| formula | space group | system | theory | result |
|---|---|---|---|---|
| HgSb2O6 | P42/mnm | - | ML-r2SCAN | ε_inf 4.81 |
| Tc4ZrSc | P63mc | (11-20) surface | ML-r2SCAN | workfunction 4.12 eV |